Surrogate-model predictions for possibly hypothetical materials:

C12H15FOSe (P-1)
functional: ML-r2SCAN+rVV10
hole mass: 8.0 m0

Be3Zn3P4 (Pm), Te_P
functional: ML-r2SCAN with HSE06 band edges
remark: further charges may be stable
(+/0) CTL above the VBM: 1.24 eV

V contact on ZnO (0001)
functional: ML-DFT (r2SCAN)
interfacial energy: -2.82 J m-2

PuCI (P42/m)
functional: ML-r2SCAN+D4
bulk modulus: 29.8 GPa

SrBiO3 (010) [P21/c] on an AlInP2 (100) [P-4m2] [zincblende (110)] substrate
functional: ML-r2SCAN+rVV10 with HSE06 band edges
ΔEv (SrBiO3 relative to AlInP2): -0.29 eV

a-Si–N–H (55 at.% Si, 35 at.% N and 10 at.% H, density 2.370 g/cm³)
functional: ML-r2SCAN+rVV10
remark: a learned potential made the glass
Young's modulus: 137 GPa

YZr4N5 (I4/m), (001) surface
functional: ML-DFT (r2SCAN)
E_vac − EF: 1.88 eV

KTa0.25Sb0.75O3/PbHf0.5Ti0.5O3 on La0.5Y0.5ScO3(001)
functional: an ML model of a dielectric-dependent hybrid with spin–orbit coupling
remark: this method failed a lab check
ΔEv (KTa0.25Sb0.75O3 relative to PbHf0.5Ti0.5O3): -1.48 eV

Mo3Lu on amorphous Al2O3
functional: ML-DFT (r2SCAN)
remark: a learned potential made the glass; this method failed a lab check
metal gate effective work function: 3.57 eV

K2SnSe3 (C2/m)
functional: ML-r2SCAN+rVV10
hole mass: 1.91 m0

TiMg2 (C2/m)
functional: ML-DFT-PBEsol
bulk modulus: 57 GPa

Pt15AgIn4 (Cmmm)
functional: ML-DFT (r2SCAN)
ΔHf: -0.34 eV/atom